Properties predicted by machine learning for known or invented materials (not simulated directly):

We ran ML-r²SCAN+rVV10 on the (3-1-24) facet of tin iridium oxide (Sn3Ir2O3) (space group No. 148) and found that its surface formation energy is 1.2 J m⁻².